Machine-learning estimates, not calculations

According to ML-estimated HSE06, the H interstitial with P substituting for O as its nearest neighbour in monoclinic HfO2 has a binding energy when E_F lies at mid-gap of 1.1 eV.

At the ML-predicted HSE06 level, the Cl_i-H_i pair in 4H-SiC (remark: shallow levels aren't counted) shows a 0/-2 transition level relative to the CBM (downward) of 0.05 eV.